Estimated by a model fitted to DFT

With ML-estimated r2SCAN+rVV10, we obtain for rosiaite-type PbSb2O6(10-11) with a rhombohedral Pt3Te4(0001) overlayer (remark: this method failed a lab check: work of separation) a work of separation of 0.39 J/m². Calculations on orthorhombic ZrSi(010) with a rhombohedral Ni3S2(10-11) overlayer with ML-estimated r2SCAN+rVV10 yield a work of separation of 1.87 J/m².